Estimated by a model fitted to DFT

Task: estimate the ML-predicted HSE result for a Be–Ti defect pair ($\mathrm{Be_{i}}$–$\mathrm{Ti_{Hf}}$) in monoclinic hafnia.
Answer: binding energy (positive if they attract) (Fermi level at the conduction band's bottom) 0.05 eV